Learned estimates of DFT results for known or invented materials

glassy Fe₀.₅₂Ta₀.₀₃B₀.₄₅
functional: ML-r2SCAN
remark: a learned potential made the glass
energy of formation: -0.04 eV per atom

glassy Al₀.₆₆Ge₀.₃₄O₁.₆₇
functional: ML-r2SCAN+rVV10
remark: a learned potential made the glass
energy of formation: -2.65 eV per atom